Machine-learning estimates, not calculations

Q: What does ML-predicted r2SCAN+rVV10 give for the Pm-3m HoTl(100)/P63mc AlN(10-10) interface (remark: this method failed a lab check: work of separation)?
A: The work of separation is 2.31 J/m².

Task: estimate the ML-predicted r2SCAN+rVV10 result for the P4/mmm TiAl(101)/Pm-3m LaZn(110) interface.
Answer: work of separation 2.4 J/m²

Task: estimate the ML-predicted r2SCAN+rVV10 result for the R-3m KErS2(10-11)/Pna21 ZnCl2(110) interface.
Answer: work of separation 0.68 J/m²

Q: What does ML-predicted r2SCAN+rVV10 give for the I4/mmm Sr3Ti2O7(001)/P63/mmc BaAgP(10-10) interface?
A: The work of separation is 0.57 J/m².